Rough figures, taken from calculations and perturbed at random

- HfO2 in Pca21, F on O's site next to Si on Hf's site: approximate hybrid DFT (HSE06) (remark: some electrons of F_O–Si_Hf(-2) may be the host's own) trap level Et − Ev (−1/−2) 5.74 eV
- C in Fd-3m, #227, substitutional germanium impurity adjacent to a substitutional boron impurity: approximate hybrid DFT (HSE06) trap level Et − Ev (0/−1) 1.37 eV
- HfSiO4 in I41/amd, #141, hafnium monovacancy adjacent to silicon-site phosphorus: approximate hybrid DFT (HSE06) (remark: P_Si–v_Hf(-5) may not be converged; P_Si–v_Hf can rearrange into a lower defect) trap level Et − Ev (−3/−5) 6.81 eV
- 4H-SiC, carbon divacancy: approximate hybrid DFT (HSE06) trap level Et − Ev (+1/0) 1.22 eV
- theta-Al2O3, oxygen monovacancy adjacent to oxygen-site nitrogen: approximate hybrid DFT (HSE06) trap level Et − Ev (+1/−1) 3.89 eV
- alpha-quartz SiO2 in P3221, #154, interstitial hydrogen atom adjacent to silicon-site tin: approximate hybrid DFT (HSE06) trap level Et − Ev (+1/0) 3.55 eV
- InGaZnO4 in P2/m, Mg on Zn's site next to N on O's site, an ordered alloy: approximate hybrid DFT (HSE06) trap level Et − Ev (0/−1) 1.81 eV
- baddeleyite (ZrO2), zirconium-site gallium: approximate hybrid DFT (HSE06) (remark: the host may rearrange around Ga_Zr(+1)) trap level Et − Ev (+1/0) 0.41 eV
- diamond cubic Si in Fd-3m, Al on Si's site next to a vacancy of Si: approximate hybrid DFT (HSE06) trap level Et − Ev (−1/−2) 1.06 eV
- HfZrO4 in Pc, #7, hafnium-site scandium adjacent to hafnium-site lanthanum, ordered mixed crystal: approximate hybrid DFT (HSE06) (remark: the host may rearrange around La_Hf–Sc_Hf(+2); the host may rearrange around La_Hf–Sc_Hf(+1)) trap level Et − Ev (+2/+1) 0.39 eV
- cubic GaAs, arsenic-on-gallium antisite defect adjacent to an arsenic-on-gallium antisite defect: approximate hybrid DFT (HSE06) (remark: the host may rearrange around As_Ga–As_Ga(0)) trap level Et − Ev (+2/0) 0.87 eV
- 2H-MoS2, sulfur-site selenium adjacent to sulfur-site fluorine: approximate hybrid DFT (HSE06) (remark: F_S–Se_S(0) has its parts in two layers) trap level Et − Ev (+1/0) 1.13 eV
- wurtzite AlN, aluminum monovacancy adjacent to aluminum-site zinc: approximate hybrid DFT (HSE06) (remark: Zn_Al–v_Al can rearrange into a lower defect) trap level Et − Ev (−1/−2) 2.25 eV
- wurtzite GaN, gallium-site magnesium adjacent to nitrogen-site carbon: approximate hybrid DFT (HSE06) trap level Et − Ev (−1/−2) 2.48 eV
- hexagonal La2O3 in P-3m1, #164, lanthanum-site germanium: approximate hybrid DFT (HSE06) trap level Et − Ev (+1/−1) 3.57 eV
- wurtzite BeO in P63mc, #186, oxygen monovacancy: approximate hybrid DFT (HSE06) trap level Et − Ev (+1/0) 3.21 eV